Machine-learning estimates, not calculations

## In(101) with a NbB(001) overlayer
surrogate r2SCAN+rVV10 results
work of separation: 2.5 J/m²

## MoB2(10−14)/NiAl(110) interface
surrogate r2SCAN+rVV10 results
remark: this method has passed no lab check, and failed one on pairs that react
work of separation: 3.2 J/m²

## RbF(100) with a BaO(100) overlayer
surrogate r2SCAN+rVV10 results
work of separation: 0.7 J/m²

## TbAs(100) with a TaSi2(0001) overlayer
surrogate r2SCAN+rVV10 results
work of separation: 1.9 J/m²

## Ge2As2Te5(0001) with a TiSi2(010) [Fddd] overlayer
surrogate r2SCAN+rVV10 results
remark: this method failed a lab check: work of separation
work of separation: 1 J/m²

## Sn(100) with a FeAl6(100) overlayer
surrogate r2SCAN+rVV10 results
work of separation: 1.3 J/m²

## CrGeTe3(0001) with a Rh(111) overlayer
surrogate r2SCAN+rVV10 results
remark: this method failed a lab check: work of separation
work of separation: 1.5 J/m²

## Im-3m Li(110) on Pnma Mg2SiO4(010)
surrogate r2SCAN+rVV10 results
remark: this method failed a lab check: work of separation
work of separation: 1.7 J/m²

## Pt2Si(112) with a ScGe2(010) overlayer
surrogate r2SCAN+rVV10 results
work of separation: 2.7 J/m²

## PbSe(110) with an AgGaSe2(101) overlayer
surrogate r2SCAN+rVV10 results
work of separation: 0.5 J/m²

## Mg(0001) with an YP(100) overlayer
surrogate r2SCAN+rVV10 results
work of separation: 0.9 J/m²

## P63/mmc ZrNi3(10-10) on P63/mmc Hf(0001)
surrogate r2SCAN+rVV10 results
work of separation: 4.9 J/m²